Values estimated by a neural network for possibly hypothetical materials.

We ran ML-r2SCAN+rVV10 on Na6CdI6Cl2 (space group Fm-3m) and found that its electron band mass is 0.4 m_e.
We ran ML-r2SCAN+rVV10 on triclinic C₁₆H₁₈N₂O (space group #2) and found that its electron band mass is 6 m_e.